Compound; Space group; System; Theory; Remark; Result
Sc2VO5; P1; (011) surface, from the bulk band edges; ML-r²SCAN+U; -; E_vac − E_VBM 5.26 eV
MnFeMo13(-111); P-1, triclinic; -; ML-DFT (r2SCAN); -; WF 4.45 eV
Pd(001)/Ta-terminated Ta2N(10−11) stack; -; -; ML-r²SCAN+rVV10; this method failed a lab check; interface separation energy 5.42 J/m²
MgSb5S8; F-43m, cubic; -; ML-DFT (r2SCAN); -; formation energy from the elements -0.39 eV per atom
PbFeTe2O7; Pbcm, orthorhombic; -; ML-DFT (r2SCAN); -; estimated bandgap 1.07 eV
YScS3; Cmcm; (010) surface; ML-DFT (r2SCAN); -; E_vac − E_VBM 6.20 eV
Tl(10-10)/monolayer BiOI; -; -; ML-r²SCAN+rVV10; -; rigid work of separation 0.32 J/m²
CuGe12Si16P3; P1, triclinic; titanium interstitial defect (Ti_i); an ML model of the study of a defect (r²SCAN, against HSE06's band edges); further charges may be stable; ΔH_f of the defect at E_F = E_VBM + E_g/2 in its most favorable growth limit 2.74 eV
CdGaNS; Pmm2, orthorhombic; -; ML-hybrid DFT (HSE06); -; formation energy from the elements -0.43 eV per atom
Ru2Au; I4/mmm, tetragonal; -; ML-DFT-PBEsol; -; electron-phonon resistivity at 300 K 11.6 μΩ·cm
CoHf5; P-3m1; -; ML-DFT (r2SCAN); -; estimated bandgap 0.00 eV
Sr3Au2Sn4; I4/mcm; -; ML-DFT (r2SCAN); -; free-carrier plasma frequency 2.82 eV
interface of β-In0.25Ga1.75O3 with β-In0.5Ga1.5O3, coherently strained to (010)-oriented β-Al0.25Ga1.75O3; -; -; an ML model of a dielectric-dependent hybrid + spin-orbit coupling; this method failed a lab check; CBO (β-In0.5Ga1.5O3 − β-In0.25Ga1.75O3) -0.28 eV
glassy Si19.2Al13.7Sc3.3O63.8; -; -; ML-DFT (r2SCAN); a learned potential made the glass; formation energy per atom (ΔE_f) -3.04 eV per atom
Fe3AgTe6Pt4S2O32; P-1, triclinic; at T = 300 K; ML-DFT (r2SCAN); -; κ_L (isotopically pure) 3.6 W m-1 K-1
RbTlSb6O16; C2/m, monoclinic; -; ML-DFT (r2SCAN); -; valence-band hole effective mass 6.0 m_e
amorphous Ti60Ta29Te11 oxide; -; -; ML-r²SCAN+rVV10; a learned potential made the glass; dens. 5.45 g cm⁻³
manganese; Im-3m, cubic; isolated Fe solute atom; ML-DFT (r2SCAN); -; heat of solution with respect to the pure elemental solute -0.02 eV
ordered In0.5Al0.5N; Pmc2_1, orthorhombic; hydrogen interstitial defect (H_i); ML-DD-RSH-CAM; further charges may be stable; (+1/0) donor level above the valence band 2.81 eV
Sr2NiRuIn4; Amm2; -; ML-DFT (r2SCAN); -; free-carrier plasma frequency 3.53 eV
MgLaGa; P4mm, tetragonal; Mg–Ga exchange defect, charge: 0; ML-DFT (r2SCAN); -; antisite pair formation energy (nearby sites) 0.74 eV
Ga2MoO6; P2_1/c, monoclinic; -; ML-r²SCAN+rVV10, averaged at 300 K; -; avg. m_h* 3.6 m_e
Na2Ca5Ge3O12; P1; -; ML-GW (G0W0@r²SCAN); -; estimated bandgap 6.47 eV
SrAuF5; Fddd, orthorhombic; -; ML-r²SCAN and HSE06; -; ε_inf 2.29
Bi5FeTi3O15; P2_1, monoclinic; -; ML-r²SCAN+U and PBEsol+U; -; static dielectric constant ε_0 60.9
AgGaGeO4; I-4, tetragonal; carriers: holes; ML-HSE06 with spin-orbit coupling where it matters, averaged at 300 K, over all directions; -; average hole effective mass (HSE06) 4.7 m_e
Nd3BPa4O16; P3, trigonal; -; ML-DFT (r2SCAN); -; shear modulus μ 75 GPa
MgAlSbMo4O12; I-4m2; -; ML-r²SCAN and HSE06; -; ε_inf 5.18
hexagonal LiPd(10-11)/rhombohedral MgPSe3(0001) interface; -; -; ML-r²SCAN+rVV10 with HSE06 band edges; this method failed a lab check; electron injection barrier 1.12 eV
Be3Al2As4; I-42m, tetragonal; -; ML-DFT (r2SCAN); -; estimated bandgap 1.24 eV
Ba3Ca2Cu3Ge4; P-1, triclinic; -; ML-DFT (r2SCAN); without LO-TO splitting; ω_max(Γ) 233 cm^-1
Sm3B2Al; P-3m1; (0001) surface; ML-DFT (r2SCAN); -; E_surf 0.97 J/m²